Estimates for ideal, clean interfaces

compound  functional  remark  work of separation [J/m²]
Fm-3m ErSb(100) on Fm-3m VN(100)  ML-r2SCAN+rVV10  -  1.22
cubic TaN (100)/hexagonal CuS (0001)  ML-r2SCAN+rVV10  -  2.29
cubic LaRu<sub>2</sub> (111)/tetragonal Ba<sub>2</sub>ZnN<sub>2</sub> (110)  ML-r2SCAN+rVV10  this method failed a lab check: work of separation  1.57
cubic CoAl (100)/matlockite-type CaHBr (001)  ML-r2SCAN+rVV10  this method failed a lab check: work of separation  0.89
B1 HoS (100)/orthorhombic Mo<sub>2</sub>C (111)  ML-r2SCAN+rVV10  -  2.22
L12 ScRh<sub>3</sub> (100)/rhombohedral Pd<sub>20</sub>Te<sub>7</sub> (01-12)  ML-r2SCAN+rVV10  -  3.37
cubic Ta<sub>3</sub>Al<sub>2</sub>C (100)/cubic TiRu (100)  ML-r2SCAN+rVV10  -  5.73
orthorhombic IrGe (001)/TiO<sub>2</sub> (101) [P4<sub>2</sub>/mnm]  ML-r2SCAN+rVV10  this method failed a lab check: work of separation  1.01
tetragonal NbP (001)/ε-Cu<sub>15</sub>Si<sub>4</sub> (100)  ML-r2SCAN+rVV10  -  3.85
P6/mmm YCu5(0001) on Pm-3m CsPbBr3(100)  ML-r2SCAN+rVV10  this method failed a lab check: work of separation  1.19
hexagonal Tc (10-11)/rhombohedral Ga<sub>2</sub>O<sub>3</sub> (01-12)  ML-r2SCAN+rVV10  this method failed a lab check: work of separation  2.38
monoclinic TaS<sub>3</sub> (10-2)/tetragonal Sn (100)  ML-r2SCAN+rVV10  -  0.36
orthorhombic PdSi (011)/B1 NdTe (100)  ML-r2SCAN+rVV10  -  1.52
cubic ZrN (100)/cubic GaP (110)  ML-r2SCAN+rVV10  this method failed a lab check: work of separation  1.3
hexagonal TaSi<sub>2</sub> (0001)/rhombohedral Zr<sub>3</sub>O (0001)  ML-r2SCAN+rVV10  -  4.42
hexagonal WC (10-10)/CsCl-type ErMg (110)  ML-r2SCAN+rVV10  -  3.82
tetragonal TaRu (101)/cubic MgSe<sub>2</sub> (100)  ML-r2SCAN+rVV10  this method failed a lab check: work of separation  2.53
hexagonal NbN (10-10)/cubic Rb<sub>2</sub>Se (111)  ML-r2SCAN+rVV10  this method failed a lab check: work of separation  0.4
hexagonal SrPd<sub>5</sub> (10-10)/cubic CoSi<sub>2</sub> (110)  ML-r2SCAN+rVV10  -  4.02
Zr (0001) on an antifluorite-structured Na<sub>2</sub>O (111) substrate  ML-r2SCAN+rVV10  this method failed a lab check: a work of adhesion's change between two substrates  0.7
hexagonal BN (0001)/orthorhombic Sc<sub>2</sub>S<sub>3</sub> (001)  ML-r2SCAN+rVV10  -  0.33
tetragonal V<sub>3</sub>B<sub>2</sub> (100)/cubic Fe (100)  ML-r2SCAN+rVV10  -  5.92
face-centered cubic Pd (110)/L12-ordered CuAu<sub>3</sub> (111)  ML-r2SCAN+rVV10  -  2.95
hexagonal Zr<sub>5</sub>Ge<sub>3</sub> (10-10)/cubic La (100)  ML-r2SCAN+rVV10  -  2.42
cubic Fe<sub>3</sub>O<sub>4</sub> (100)/cubic ZnSe (100)  ML-r2SCAN+rVV10  this method failed a lab check: work of separation  1.1
tetragonal MnGa (001)/hexagonal Tc (10-10)  ML-r2SCAN+rVV10  -  4.58
orthorhombic NiGe (001)/α-Co<sub>2</sub>Si (100)  ML-r2SCAN+rVV10  -  3.5
CaCu5-type ThIr<sub>5</sub> (11-21)/face-centered cubic Pd (110)  ML-r2SCAN+rVV10  -  4.17
Pm-3n Nb3Sn(111) on F-43m GaP(111)B  ML-r2SCAN+rVV10  this method failed a lab check: work of separation  3.1
cubic LuPd (111)/cubic SiC<sub>2</sub>N<sub>4</sub> (111)  ML-r2SCAN+rVV10  this method failed a lab check: work of separation  1.79
cubic NaBr (100)/ReO3-type ScF<sub>3</sub> (100)  ML-r2SCAN+rVV10  -  0.45
Pm-3m TbHg(110) on P6/mmm ZrB2(10-11)  ML-r2SCAN+rVV10  -  2.59